Rough figures, taken from calculations and perturbed at random

When a complex of a vacancy left by a missing O atom and a vacancy left by a missing O atom at nearest-neighbour separation in HfZrO4 [Pc] (an ordered alloy) is calculated with approximate HSE06, the 0/-2 level, VBM-referenced is 5.21 eV.

When a complex of fluorine substituting for sulfur and a fluorine atom occupying a sulfur site in 2H-MoS2 is calculated with approximate HSE06, the transition level above valence band (+1/0) is 0.65 eV.

When Be on Al's site next to Zr on Al's site in wurtzite AlN [P63mc] is calculated with approximate HSE06, the 0/-1 charge-state transition energy above the VBM is 5.09 eV.

We ran approximate HSE06 on Y on Al's site next to a vacancy of Al in α-Al2O3 (remark: Y_Al–v_Al can rearrange into a lower defect) and found that its transition level above valence band (-1/-3) is 2.22 eV.

When La on the Hf sublattice paired with substitutional La on the Hf site at nearest-neighbour distance in monoclinic HfO2 [P21/c] is calculated with approximate HSE06 (remark: the host may rearrange around La_Hf–La_Hf(+1); a lower state of La_Hf–La_Hf(+1) may be missing; the host may rearrange around La_Hf–La_Hf(0)), the transition level above valence band (+1/0) is 0.44 eV.

When a vacancy on the strontium site beside scandium substituting for titanium in tetragonal SrTiO3 [I4/mcm] is calculated with approximate HSE06 (remark: sensitive to the host's soft mode; the perfect host can distort, which the reference lacks; the host may rearrange around Sc_Ti–v_Sr(0)), the transition level above valence band (0/-3) is 0.01 eV.

When a gold atom occupying a silicon site paired with a Na_i interstitial in silicon is calculated with approximate HSE06, the ε(+1/0) referenced to the valence band edge is 0.87 eV.

When the V_O-H_i complex in alpha-BeO is calculated with approximate HSE06, the transition level for -1/-3 relative to the VBM is 8.41 eV.